| crystal | functional | remark | predicted optical band gap (Tauc) [eV] |
|---|---|---|---|
| Ge52Se35Ta13 glass | ML-r²SCAN with HSE06's shift | a learned potential made the glass; this method failed a lab check | 0.9 |
| SiO2-CaO glass (31 mol% CaO, balance SiO2) | ML-r²SCAN with HSE06's shift | a learned potential made the glass; this method failed a lab check | 6.6 |
| amorphous Y60Zr40 oxynitride with 27% N | ML-r²SCAN with HSE06's shift | a learned potential made the glass; this method failed a lab check | 3.5 |
| Al0.53Hf0.47OxNy glass (N/(N+O) = 0.58) | ML-r²SCAN with HSE06's shift | a learned potential made the glass; this method failed a lab check | 3.6 |